Note: every value here is a machine-learned estimate of the named method's result; none was calculated or measured. Some random noise has been added.

Within the ML-predicted r2SCAN approximation, the segregation energy (negative when the best interface site is more stable than a site inside the semiconductor) for interstitial S at the interface of amorphous Dy0.6Hf0.4O1.7 on SiGe3(001) (remark: an idealized interface; a learned potential made the glass) takes the value -2.8 eV.
The ML-predicted r2SCAN data give the segregation energy (best interface site versus semiconductor bulk, negative values favour pile-up) for Nb at an interstitial site at the plane of contact between Pd (fcc) and Si(111) (remark: an idealized interface) as about -2.2 eV.
The ML-predicted r2SCAN number for the best-site segregation energy of one S atom in an interstitial position at the MoSi2/Ge(001) interface (remark: an idealized interface) is -2.3 eV.
Modelling the ErSi/Ge(001) interface with substitutional Se on the Ge site (remark: an idealized interface) with ML-predicted r2SCAN, one finds that the dopant segregation energy (best interface site relative to the semiconductor interior, negative if the interface is preferred) is -2.83 eV.
The best-site segregation energy obtained with ML-predicted r2SCAN for an extra C atom between lattice sites at the junction of Gd3Si5 and SiGe(110) (remark: an idealized interface) is -3.6 eV.
The best-site segregation energy (interface minus semiconductor interior) for an interstitial Zr atom placed at the Mg (hcp)-on-Ge(001) interface (remark: an idealized interface), according to ML-predicted r2SCAN, is about -1.80 eV.
ML-predicted r2SCAN puts the solute segregation energy (energy with the dopant at its preferred interface site less that with it in the semiconductor) for a single N interstitial sitting between the IrO2 film and the Si(110) surface (remark: an idealized interface) at about -1.8 eV.
In the ML-predicted r2SCAN description of a single N atom replacing Si at the interface of SiGe(001) with an overlayer of Ag (remark: an idealized interface), the interfacial dopant segregation energy is about -1.4 eV.
The table lists the ML-predicted r2SCAN segregation energy per atom (most stable interface position minus a position inside the semiconductor) for an interstitial vanadium atom at the interface of SiGe(001) with an overlayer of Hf (remark: an idealized interface) as -3.4 eV.
The segregation energy (minimum dopant energy over interface sites minus its energy within the semiconductor) for Ga at a site normally held by Si at the Si(111) face beneath a layer of CoSi2 (remark: an idealized interface), according to ML-predicted r2SCAN, is -0.65 eV.
